Estimates, from a fitted model

For each compound: ML-estimated lattice constant a [ångströms]; ML-estimated formation enthalpy [eV/atom]; ML-estimated Young's modulus [GPa]; ML-estimated bulk modulus [GPa]; ML-estimated total thermal conductivity [W/(m K)]
cubic KCo0.1Mn1.9O4 (Fd-3m) is 10.0, -2.04, 93, 100, 3.02
tetragonal AsOs2 (P4/nmm) is 4.31, 0.06, 267, 270, 11.2
tetragonal AgMn(CN)4 (I4_1/a) is 7.7, 0.30, 19.3, 26, 1.77
tetragonal Pr2SbO2 (I4/mmm) is 3.97, -2.81, 82, 73, 9.8
cubic HfP12Os4 (Im-3) is 7.9, -0.61, 273, 200, 6.5
DyNi3(OH)6Cl3 (P-3m1) is 6.21, -1.50, 69, 52, 2.55
cubic Br2Cl4K2Ti (Fm-3m) is 9.4, -1.92, 21.1, 16, 0.71
Al8HfZr4 (I4/mmm) is 5.35, -0.57, 193, 110, 22.6
tetragonal Pr12InOs7 (I4/mcm) is 11.0, -0.23, 69, 71, 1.79
C2.9O0.1N8 (P63/m) is 10.5, 0.51, 16.5, 13, 6.6
cubic Sr0.05C0.95O (P2_13) is 9.4, -0.61, 9.0, 6.4, 3.49
hexagonal Ba5K2W3O15 (P6_3mc) is 7.1, -2.81, 87, 75, 1.44
cubic NbInRu2 (Fm-3m) is 6.3, -0.38, 292, 230, 6.9
Fe1.407Co0.603Mn0.03Mo2.98S8 (P63mc) is 6.8, -0.78, 104, 80, 4.13
cubic MgPd2Sn0.8Sb0.2 (Fm-3m) is 6.8, -0.69, 96, 110, 32.8
trigonal Pt9Pd13 (P-3m1) is 3.36, -0.02, 163, 230, 61
KRh2S4 (Fd-3m) is 9.9, -0.73, 75, 73, 4.38
cubic Ba2NbIn0.95Sb0.05O6 (Fm-3m) is 8.3, -2.93, 208, 150, 3.36
tetragonal CeSiNiH (P4/nmm) is 4.02, -0.76, 132, 100, 4.99
trigonal Rb4Cr6Se5 (P31m) is 5.46, -0.76, 38.3, 30, 1.79
tetragonal LaRuSe2O (P4/nmm) is 4.32, -1.70, 92, 90, 1.64
Pr2Mn3Ag9As7 (P-6) is 9.7, -0.37, 82, 78, 0.82
tetragonal TiGe3Rh (I4mm) is 4.66, -0.53, 163, 130, 9.5
hexagonal Na1.27Sr4.73InAs4 (P6_3mc) is 9.6, -1.05, 59, 41, 1.09